Surrogate-model predictions

ML-hybrid DFT (HSE06) run on ordered Hf0.5Zr0.5O2 in #7, complex formed by a Ti-on-Zr substitution and a La-on-Zr substitution (Ti_Zr–La_Zr), long-range-ordered alloy (remark: shallow levels aren't counted) finished: (0/+1) level relative to the valence band maximum = 0.62 eV
estimated hybrid DFT (HSE06) run on GaN, complex formed by a W-on-Ga substitution and a S-on-N substitution (W_Ga–S_N) (remark: shallow levels aren't counted) finished: (0/+1) level relative to the valence band maximum = 3.12 eV
surrogate hybrid DFT (HSE06) run on monoclinic HfO2 in #14, complex formed by a Hf vacancy and an Y-on-Hf substitution (V_Hf–Y_Hf) (remark: shallow levels aren't counted) finished: (-1/0) level relative to the valence band maximum = 1.11 eV
surrogate hybrid DFT (HSE06) run on 2H-WSe2 in P63/mmc, interstitial Be next to interstitial H (remark: shallow levels aren't counted) finished: (+1/+3) level relative to the valence band maximum = 0.17 eV
ML-predicted hybrid DFT (HSE06) run on molybdenite (MoS2) in #194, complex formed by Cl at an interstitial site and a F-on-S substitution (Cl_i–F_S) (remark: shallow levels aren't counted) finished: (0/+1) level relative to the valence band maximum = 0.3 eV
ML-estimated hybrid DFT (HSE06) run on cubic BAs, complex formed by Cu at an interstitial site and a Re-on-B substitution (Cu_i–Re_B) (remark: shallow levels aren't counted) finished: (-1/0) level relative to the valence band maximum = 1.75 eV
ML-predicted hybrid DFT (HSE06) run on 4H-SiC in P63mc, Be on Si's site next to interstitial vanadium (V, which isn't a vacancy) (remark: shallow levels aren't counted) finished: (-1/0) level relative to the valence band maximum = 2.49 eV
estimated hybrid DFT (HSE06) run on wurtzite BeO in #186, complex formed by Li at an interstitial site and a Zr-on-Be substitution (Li_i–Zr_Be) (remark: shallow levels aren't counted) finished: (-1/+1) level relative to the valence band maximum = 7.37 eV
estimated hybrid DFT (HSE06) run on cubic diamond (C), complex formed by Cr at an interstitial site and a substitutional Sn atom (Cr_i–Sn_C) (remark: shallow levels aren't counted) finished: (-1/0) level relative to the valence band maximum = 4.54 eV
estimated hybrid DFT (HSE06) run on bixbyite In2O3, complex formed by a Ta-on-In substitution and a Be-on-In substitution (Ta_In–Be_In) (remark: shallow levels aren't counted) finished: (+1/+2) level relative to the valence band maximum = 0.5 eV
ML-predicted hybrid DFT (HSE06) run on quartz-type GeO2, complex formed by a Mo-on-Ge substitution and an Al-on-Ge substitution (Mo_Ge–Al_Ge) (remark: shallow levels aren't counted) finished: (0/+1) level relative to the valence band maximum = 3.32 eV
ML-hybrid DFT (HSE06) run on β-Si3N4 in P63/m, Hf on Si's site next to Y on Si's site (remark: shallow levels aren't counted) finished: (0/+1) level relative to the valence band maximum = 0.31 eV
ML-predicted hybrid DFT (HSE06) run on sinoite (Si2N2O), complex formed by an O vacancy and a Mn-on-Si substitution (V_O–Mn_Si) (remark: shallow levels aren't counted) finished: (0/+1) level relative to the valence band maximum = 1.62 eV
estimated hybrid DFT (HSE06) run on Si, complex formed by a substitutional Te atom and a substitutional Nb atom (Te_Si–Nb_Si) (remark: shallow levels aren't counted) finished: (0/+1) level relative to the valence band maximum = 1.04 eV
ML-predicted hybrid DFT (HSE06) run on alpha-Al2O3 in #167, complex formed by a Zn-on-Al substitution and a Te-on-O substitution (Zn_Al–Te_O) (remark: shallow levels aren't counted) finished: (0/+1) level relative to the valence band maximum = 2.21 eV
ML-hybrid DFT (HSE06) run on zinc-blende ZnS, complex formed by an Y-on-Zn substitution and a P-on-Zn substitution (Y_Zn–P_Zn) (remark: shallow levels aren't counted) finished: (0/+2) level relative to the valence band maximum = 1.83 eV
surrogate hybrid DFT (HSE06) run on rutile TiO2 in #136, complex formed by Cl at an interstitial site and an Al-on-Ti substitution (Cl_i–Al_Ti) (remark: shallow levels aren't counted) finished: (0/+1) level relative to the valence band maximum = 0.5 eV
surrogate hybrid DFT (HSE06) run on α-quartz SiO2, complex formed by a Hf-on-Si substitution and a B-on-Si substitution (Hf_Si–B_Si) (remark: shallow levels aren't counted) finished: (0/+1) level relative to the valence band maximum = 0.33 eV
ML-predicted hybrid DFT (HSE06) run on Cu2O in Pn-3m, N on O's site next to Te on O's site (remark: shallow levels aren't counted) finished: (+1/+2) level relative to the valence band maximum = 0.18 eV
ML-estimated hybrid DFT (HSE06) run on zircon-type HfSiO4, complex formed by an I-on-O substitution and a Ga-on-O substitution (I_O–Ga_O) (remark: shallow levels aren't counted) finished: (-1/0) level relative to the valence band maximum = 4.98 eV
ML-estimated hybrid DFT (HSE06) run on 2H-WS2 in P63/mmc, Si on W's site next to Ta on W's site (remark: shallow levels aren't counted) finished: (-2/-1) level relative to the valence band maximum = 0.81 eV
estimated hybrid DFT (HSE06) run on AlN, complex formed by a Nb-on-Al substitution and a Ga-on-Al substitution (Nb_Al–Ga_Al) (remark: shallow levels aren't counted) finished: (-1/0) level relative to the valence band maximum = 5.25 eV
ML-hybrid DFT (HSE06) run on cubic Sc2O3 in Ia-3, interstitial Cr next to interstitial Cr (remark: shallow levels aren't counted) finished: (+1/+2) level relative to the valence band maximum = 3.73 eV
ML-hybrid DFT (HSE06) run on tetragonal rutile SnO2, complex formed by Li at an interstitial site and an O vacancy (Li_i–V_O) (remark: shallow levels aren't counted) finished: (+1/+3) level relative to the valence band maximum = 1.97 eV
ML-hybrid DFT (HSE06) run on InGaZnO4 in #10, complex formed by F at an interstitial site and a Be-on-In substitution (F_i–Be_In), long-range-ordered alloy (remark: shallow levels aren't counted) finished: (-1/0) level relative to the valence band maximum = 1.3 eV
estimated hybrid DFT (HSE06) run on AlAs, complex formed by a P-on-Al substitution and a La-on-Al substitution (P_Al–La_Al) (remark: shallow levels aren't counted) finished: (0/+1) level relative to the valence band maximum = 1.18 eV
ML-predicted hybrid DFT (HSE06) run on BN in F-43m, Ga on B's site next to interstitial Na (remark: shallow levels aren't counted) finished: (-1/0) level relative to the valence band maximum = 5.43 eV
surrogate hybrid DFT (HSE06) run on baddeleyite (ZrO2), complex formed by C at an interstitial site and a Zr vacancy (C_i–V_Zr) (remark: shallow levels aren't counted) finished: (-3/-2) level relative to the valence band maximum = 4.12 eV
ML-hybrid DFT (HSE06) run on CdTe, complex formed by vanadium at an interstitial site and a Fe-on-Cd substitution (remark: shallow levels aren't counted) finished: (+1/+2) level relative to the valence band maximum = 0.41 eV
estimated hybrid DFT (HSE06) run on hexagonal La2O3 in #164, complex formed by a Zr-on-La substitution and a Mg-on-La substitution (Zr_La–Mg_La) (remark: shallow levels aren't counted) finished: (0/+2) level relative to the valence band maximum = 0.74 eV
ML-estimated hybrid DFT (HSE06) run on Ge, complex formed by Na at an interstitial site and a Ge vacancy (Na_i–V_Ge) (remark: shallow levels aren't counted) finished: (-2/-1) level relative to the valence band maximum = 0.3 eV
ML-predicted hybrid DFT (HSE06) run on monoclinic Ga2O3, complex formed by a P-on-O substitution and a Mo-on-Ga substitution (P_O–Mo_Ga) (remark: shallow levels aren't counted) finished: (+5/+7) level relative to the valence band maximum = 0.88 eV